Machine-learning estimates, not calculations

a film of body-centered tetragonal indium(001) on rhombohedral sodium yttrium sulfide (0001) was studied in ML-estimated r²SCAN+rVV10 (remark: this method failed a lab check: work of separation), where its work of separation per unit area equals 0.51 J/m2.
a film of fcc palladium(110) on α-SrTa2O6(100) was studied in ML-estimated r²SCAN+rVV10 (remark: this method failed a lab check: work of separation), where its work of separation per unit area equals 1.23 J/m2.
Within ML-estimated r²SCAN+rVV10, Fe(110) on ZrSi(210) (FeB structure) (remark: this method has passed no lab check, and failed one on pairs that react) is found to have an interface separation energy of 3.66 J/m2.
Fm-3m YSe(100) on P63/mmc BN(0001) was studied in ML-estimated r²SCAN+rVV10 (remark: this method failed a lab check: work of separation), where its work of separation per unit area equals 0.35 J/m2.
a film of orthorhombic silver thioarsenate (110) on orthorhombic dicalcium silicate (100) was studied in ML-estimated r²SCAN+rVV10, where its work of separation per unit area equals 0.68 J/m2.
Within ML-estimated r²SCAN+rVV10, copper(001) on top of N-terminated ε-Fe2N-type ditantalum nitride (0001) (remark: this method has passed no lab check, and failed one on pairs that react) is found to have an interface separation energy of 2.13 J/m2.
P4/mmm CoPt(001) on I-42d CuGaSe2(103) was studied in ML-estimated r²SCAN+rVV10 (remark: this method failed a lab check: work of separation), where its work of separation per unit area equals 2.68 J/m2.
Within ML-estimated r²SCAN+rVV10, a film of cubic Pd3Sn(111) on cubic magnesium stannide (110) (remark: this method failed a lab check: work of separation) is found to have a work of separation per unit area of 1.9 J/m2.
indium(101) on top of M′-fergusonite-type yttrium tantalate (010) was studied in ML-estimated r²SCAN+rVV10 (remark: this method failed a lab check: a work of adhesion's change between two substrates), where its interface separation energy equals 0.44 J/m2.
Fm-3m NdSb(100) on Cmc21 K2Se3(110) was studied in ML-estimated r²SCAN+rVV10 (remark: this method failed a lab check: work of separation), where its work of separation per unit area equals 0.59 J/m2.
a film of hexagonal SrPd5(0001) on L12 VRh3(111) was studied in ML-estimated r²SCAN+rVV10, where its work of separation per unit area equals 4.17 J/m2.
Within ML-estimated r²SCAN+rVV10, lithium(110) on top of C40-type vanadium disilicide (0001) (remark: this method has passed no lab check, and failed one on pairs that react) is found to have an interface separation energy of 1.8 J/m2.
Fm-3m Au(111) on P-3m1 BaMg2Sb2(0001) was studied in ML-estimated r²SCAN+rVV10 (remark: this method failed a lab check: work of separation), where its work of separation per unit area equals 1.4 J/m2.
P63/mmc Ti3AlC2(0001) on I4/mcm Fe2B(101) was studied in ML-estimated r²SCAN+rVV10, where its work of separation per unit area equals 4.9 J/m2.
Within ML-estimated r²SCAN+rVV10, a film of pyrite-type palladium diantimonide (111) on hexagonal iron monostannide (10-10) is found to have a work of separation per unit area of 1.8 J/m2.
a film of L10 NbIr(110) on orthorhombic tetraindium triselenide (100) was studied in ML-estimated r²SCAN+rVV10 (remark: this method failed a lab check: work of separation), where its work of separation per unit area equals 2.55 J/m2.
I41/amd Mo2N(100) on Fm-3m Ag(110) was studied in ML-estimated r²SCAN+rVV10, where its work of separation per unit area equals 2.28 J/m2.
Within ML-estimated r²SCAN+rVV10, P63/mmc AuSn(10-10) on Fm-3m CsH(100) (remark: this method failed a lab check: work of separation) is found to have a work of separation per unit area of 0.66 J/m2.
Within ML-estimated r²SCAN+rVV10, a film of rhombohedral titanium(III) oxide (0001) on tetragonal tantalum dioxide (100) is found to have a work of separation per unit area of 2 J/m2.
Within ML-estimated r²SCAN+rVV10, a film of bcc sodium(110) on tetragonal zinc tin arsenide (110) (remark: this method failed a lab check: work of separation) is found to have a work of separation per unit area of 1.31 J/m2.
Within ML-estimated r²SCAN+rVV10, a film of trigonal titanium diselenide (0001) on cubic silver phosphate (110) (remark: this method failed a lab check: work of separation) is found to have a work of separation per unit area of 0.63 J/m2.
a film of cubic calcium(100) on hexagonal LaGa2(10-11) was studied in ML-estimated r²SCAN+rVV10, where its work of separation per unit area equals 1.55 J/m2.
Within ML-estimated r²SCAN+rVV10, a film of tetragonal Ga2AsP(100) [zincblende (110)] on tetragonal Sm2O2Te(101) is found to have a work of separation per unit area of 0.69 J/m2.
Within ML-estimated r²SCAN+rVV10, a film of β′-TaRu(111) on hexagonal molybdenum mononitride (10-11) is found to have a work of separation per unit area of 4.05 J/m2.